Estimates from a network trained on simulations for possibly hypothetical materials (not simulated directly)

ML-r²SCAN run on AlIn/a-HfO2 interface (remark: a learned potential made the glass; this method failed a lab check) finished: effective work function = 3.60 eV